Crystal; Space group; System; Theory; Result
intermetallic Ba4NiAg3; No. 25; neutral vacant Ni site (VNi), Ni-rich limit; ML-PBEsol; formation energy -0.1 eV
Na(110)/GeO2(100) (rutile structure) interface; -; -; ML-r2SCAN+rVV10 with HSE06 band edges; electron barrier -0.3 eV